Estimates, from a fitted model

Columns: ML-estimated band gap E_g [eV]; ML-estimated compression modulus [GPa]; ML-estimated shear modulus [GPa]
Ga0.29In1.71Se3: 1.92 34 15.6
Ga4Cr11(AsF4)4: 2.40 58 28.7
In0.18Ga0.82P: 2.25 80 49.0
Sr3Gd2(SbS4)4: 1.84 39 20.3
RbTa0.1TiP0.9O5: 3.36 90 51
CoBr0.02Cl1.98: 3.90 25 11.8
Ce8Sb2O15: 2.63 110 48.1
Cs2KLuBr6: 5.71 15 7.9
DyCd3P3: 1.04 65 35.5
MgS0.3Se0.7: 4.55 65 43.8
AlAs0.9Sb0.1: 1.93 73 41.0
InSb0.04As0.96: 0.36 58 28.4
K2BaP1.25As0.75S6: 3.07 20 10.6
Cs1.94Tl0.06CaSn3Se8: 1.94 17 9.7
BeAl4Te7: 2.32 33 18.5
MgSn2Se3: 0.99 48 25.3